Output of a DFT surrogate for known or invented materials (not calculations)

1. La2ThSe5O15 [P63/m]: ML-HSE06 electronic dielectric constant 3.3
2. SiB3 (010) [Imma]/VTc (100) [Pm-3m], fit 2: ML-r2SCAN+rVV10 (remark: this method failed a lab check) work of separation (WoS) 4.6 J m⁻²
3. Ca2Mg2Cd2NiO7 [C2]: ML-r2SCAN shear modulus 79 GPa
4. a-Si34.8W3.9O21.5N39.9: ML-r2SCAN+rVV10 (remark: a learned potential made the glass) E_form -1.6 eV atom⁻¹
5. teschemacherite (NH4HCO3): ML-r2SCAN and r2SCAN+rVV10 ε_s 4.7
6. amorphous Ti73Bi16Fe6Si5 oxide: ML-r2SCAN with HSE06's shift (remark: a learned potential made the glass; this method failed a lab check) estimated Tauc bandgap E_g 3.8 eV
7. YAg2BiTe2O2 [P4/nmm]: ML-r2SCAN incompressibility 73 GPa
8. Sc2TeO6 (scandium tellurate) [P42/mnm], (001) surface plane, from the bulk band edges: ML-HSE06 VBM depth below vacuum 6.4 eV
9. Zr4CoSiGe6 [Pmm2]: ML-r2SCAN incompressibility 126 GPa
10. junction between Ca0.5Pb0.5Zr0.25Ti0.75O3 and SrSn0.5Ti0.5O3 on NdGaO3(001): an ML model of a dielectric-dependent hybrid + spin-orbit coupling (remark: this method failed a lab check) CBO (second layer − the first layer) 1.3 eV
11. CaAl2Fe2PbF16 [P-3m1]: ML-r2SCAN+rVV10 effective mass of electrons 43 mₑ
12. Mn2ZnTeSe2O4 [P1]: ML-r2SCAN+rVV10 valence-band hole effective mass 1.6 mₑ